Estimates, from a fitted model

For each compound: ML-estimated bulk modulus [GPa]; ML-estimated volume per atom [Å³]; ML-estimated thermal conductivity [W/(cm K)]
KBi0.9In0.1S2 = 35.8 27.3 0.0072
Tb2V3SnP7Ru12 = 218 14.30 0.0495
Cs2CS3 = 13.2 32.5 0.0080
Ni(GaH4)2 = 15.3 10.97 0.0372
MnRuGe (space group #189) = 145 14.09 0.073
ON0.2Cu0.8 = 79 11.48 0.0325
K3Rh2I9 = 13.9 37.3 0.0066
Cs0.7Rb0.3I = 12.5 47.5 0.0079